Task: estimate the ML-r2SCAN result for Th2OsIr3 (space group No. 194).
Answer: shear modulus 70 GPa

Task: estimate the ML-r²SCAN+rVV10 result for K2TeSe4 (space group No. 12).
Answer: shear modulus 12.8 GPa